Machine-learning estimates, not calculations

α-Al2O3, C substituting for Al paired with a Cu atom at an interstitial site by ML-HSE06 (remark: shallow levels aren't counted) => transition level above valence band (-3/-4) 7.27 eV
monoclinic HfO2, nearest-neighbor pair of a missing Hf atom and a Hf vacancy by ML-HSE06 => complex binding energy for total charge -3 1.54 eV
Hf0.5Zr0.5O2 in hafnia's polar orthorhombic form, with Hf and Zr in alternate (001) planes, interstitial lithium beside a titanium atom occupying a zirconium site by ML-HSE06 (remark: shallow levels aren't counted) => position of the +2/+1 level above the VBM 0.49 eV
diamond-cubic Ge, nearest-neighbor pair of interstitial oxygen and bismuth on the germanium site by ML-HSE06 => complex binding energy with E_F at the conduction band's bottom 0.01 eV
4H-SiC, complex of Au substituting for Si and Ge on the Si site by ML-estimated HSE06 (remark: shallow levels aren't counted) => ε(-2/-3) above the valence band maximum 2.88 eV
wurtzite AlN, manganese atom occupying an aluminum site next to a nitrogen atom at an interstitial site by ML-predicted HSE06 => binding energy (positive if they attract) (Mn_Al(+1) + N_i(+1) → Mn_Al–N_i(+2)) 0.35 eV
ZnTe, Fe_Zn with a neighbouring V_Zn with charge +1, zinc-blende by ML-r2SCAN => energy barrier for diffusion (excluding formation) 1.54 eV
GaN, interstitial Ti [+1], wurtzite by ML-estimated HSE06 => migration energy 1.63 eV
zinc-blende GaSb (F-43m), one In atom in place of a host Ga atom directly beside substitutional As on the Ga site by ML-estimated HSE06 => binding energy (positive if they attract) (As_Ga(+1) + In_Ga(0) → As_Ga–In_Ga(+1)) 0.05 eV
α-quartz SiO2, one N atom in an interstitial position as a nearest neighbour of C on the O sublattice by ML-HSE06 (remark: shallow levels aren't counted) => energy of the 0/-1 transition above the valence band top 5.5 eV
tetragonal SrTiO3, Hf on Ti's site next to N on O's site by surrogate HSE06 => binding energy (positive if they attract) (Fermi level at the conduction band's bottom) -0.21 eV
CuAu-type InGaAs2, Ag-on-In substitution as a nearest neighbour of substitutional B on the Ga site, an ordered alloy by ML-HSE06 => pair binding energy at total charge -2 -0.01 eV
zinc-blende InP, Y occupying one In site and Na at an interstitial site on neighbouring sites by ML-estimated HSE06 => binding energy (positive if they attract) (between neutral defects) 0.04 eV
ZrO2 (P21/c), 0 state of interstitial Te, monoclinic by estimated HSE06 => hopping barrier for long-range diffusion 2.02 eV
β-Si3N4 (P63/m), vacancy of N next to interstitial vanadium (V, which isn't a vacancy) by ML-estimated HSE06 => binding energy (positive if they attract) (v_N(+1) + vanadium_i(+1) → v_N–vanadium_i(+2)) 1.29 eV
anatase TiO2, C-on-Ti substitution adjacent to substitutional Sc on the Ti site by estimated HSE06 => pair binding energy (C_Ti(0) + Sc_Ti(0) → C_Ti–Sc_Ti(0)) 0.57 eV
bixbyite Y2O3, 1NN complex of Ge on the Y sublattice with Fe substituting for Y by surrogate HSE06 => binding energy of the complex formed via Fe_Y(-1) + Ge_Y(-2) → Fe_Y–Ge_Y(-3) 0.04 eV
silicon, Pd-on-Si substitution with the F interstitial as its nearest neighbour by ML-predicted HSE06 => charge-conserving binding energy for Pd_Si(0) + F_i(-1) → Pd_Si–F_i(-1) 0.94 eV
Ti, O_Ti bound to a nearest-neighbour Ti vacancy, hcp by surrogate r2SCAN => kinetic barrier to long-range diffusion 1.35 eV
zinc-blende SiGe (F-43m), Al-on-Ge substitution next to an interstitial Fe atom, an ordered alloy by surrogate HSE06 => binding energy (positive if they attract) (between neutral defects) 1.11 eV
h-BN (P63/mmc), S_N-K_i complex by surrogate HSE06 => fixed-charge binding energy for S_N(0) + K_i(0) → S_N–K_i(0) 2 eV
bulk 2H-WSe2, Lu on W's site next to interstitial N by estimated HSE06 (remark: shallow levels aren't counted) => transition level above valence band (-1/-2) 1.25 eV
molybdenite (MoS2) (P63/mmc), P on S's site next to interstitial Ni by surrogate HSE06 => binding energy (positive if they attract) (P_S(-1) + Ni_i(0) → P_S–Ni_i(-1)) 0.24 eV
zinc-blende ZnS, complex of As replacing a S atom and a Na atom occupying a Zn site by ML-HSE06 => binding energy associated with As_S(0) + Na_Zn(-1) → As_S–Na_Zn(-1) 0.2 eV